Provenance: each value below was estimated by a machine-learned model emulating the named method, and none was calculated or measured. Some random noise has been added.

Within ML-HSE06, the neutral binding energy (referenced to the two isolated neutral defects, positive if pairing is favoured) for W occupying one Cu site directly beside the H interstitial in Cu2O comes to about 1.9 eV.
Using ML-r2SCAN, we find that the bulk-to-interface transfer energy (dopant energy at the best interface site minus that in the semiconductor) for an interstitial Mo atom sitting between the Zr3Si2 film and the Ge(110) surface (remark: an idealized interface) is about -3.36 eV.
As for a pair of adjacent defects in rutile TiO2 comprising one W atom in an interstitial position and C substituting for O (remark: all defects neutral), the defect-defect binding energy with ML-HSE06 comes out at 3.54 eV.
At the ML-HSE06 level, the binding energy (drop in energy from two distant neutral defects to one neutral pair) for Br substituting for C paired with one S atom in an interstitial position at nearest-neighbour distance in 4H-SiC is 2.2 eV.
This section concerns Ga substituting for Si at the Na/SiGe(001) interface (remark: an idealized interface), whose bulk-to-interface segregation energy in ML-r2SCAN is about -0.3 eV.
In the ML-HSE06 description of an interstitial Al atom immediately neighbouring Ag occupying one Si site in SiGe, ordered as zinc blende (the real alloy is random), the binding energy (separated minus paired, all defects neutral) is about 2.9 eV.
ML-HSE06 | substitutional Mn on the Zn site and a single Ag interstitial in adjacent positions in the ZnS lattice | binding energy (neutral pair relative to its separate neutral parts, positive if bound) | 0.7 eV
The entry for monolayer WS2 with one Ni atom adsorbed on the sheet sitting right next to a single O adatom records the ML-HSE06 binding energy (cost of moving the two defects far apart, all species neutral) as 1.59 eV.
For a film of Rh(111) on Ta-ended TaN(0001) (tungsten carbide structure) with H at a dose of 7.7e14 cm^-2 at the interface (remark: this method has passed no lab check, and failed one on pairs that react), we find the ML-r2SCAN+rVV10 relaxed separation work to be 4.18 J/m².
ML-HSE06 predicts the interstitial-to-cluster binding energy for one O atom in an interstitial position trapped by a single S2V defect in germanium (remark: all defects neutral) to be 2.1 eV.
The predicted defect binding energy (pair and separate parts all uncharged, positive means bound) for an extra Li atom between lattice sites and interstitial Mo side by side in MoS2 (P63/mmc), using ML-HSE06, is 0.84 eV.
With exchange and correlation described by ML-HSE06, the neutral complex binding energy for orthorhombic Si2N2O with interstitial Mn sitting right next to one As atom in place of a host O atom is 4.36 eV.
What does ML-HSE06 give for the binding energy (cost of moving the two defects far apart, all species neutral) of the first-neighbour pair formed by one Cr atom in an interstitial position and a single vanadium interstitial in Ge (Fd-3m)? 2.08 eV.
In this work, the defect-pair binding energy for the Si_Se substitutional defect and Cl substituting for Se side by side in zinc-blende ZnSe (remark: all defects neutral) at the ML-HSE06 level is about 2.2 eV.
Here the defect-pair binding energy for Cd on the Si sublattice next to a single In atom replacing Ge in SiGe, ordered as zinc blende (the real alloy is random) (remark: all defects neutral) is given by ML-HSE06 as about 0.51 eV.
Turning to one Au atom in an interstitial position as a nearest neighbour of the Bi_Si substitutional defect in Si (Fd-3m) (remark: all defects neutral), the ML-HSE06 pairwise binding energy amounts to 0.7 eV.
For the segregation energy (best interface site versus semiconductor bulk, negative values favour pile-up) for one C atom in place of a host Si atom located at the SiGe(001)/TaSn2 boundary (remark: an idealized interface), the ML-r2SCAN value is 0.0 eV.
